Q: What does an ML model of the study of adsorption in HSE06 (starting from r2SCAN's structures) give for a (001) slab of NiPd₁₃Rh₂Te₃ [No. 2]?
A: The DFT-HSE06 adsorption energy of atomic oxygen is 1.76 eV.

Q: What does ML-RPBE give for a (0001) slab of vanadium tungsten selenide (V₅W₅Se₁₈) [No. 190]?
A: The adsorption energy of atomic nitrogen at the GGA-RPBE level is 1.25 eV.

Task: estimate the ML-RPBE result for a (001) slab of AgPd₅S₈ThY [No. 47].
Answer: CO adsorption energy (RPBE) -0.57 eV

Task: estimate the ML model of the study of adsorption in HSE06+D4 (starting from r2SCAN's structures) result for a (112̄3) slab of scandium sulfide (Sc₂S₃) [No. 148].
Answer: E_ads(H) from HSE06+D4 0.66 eV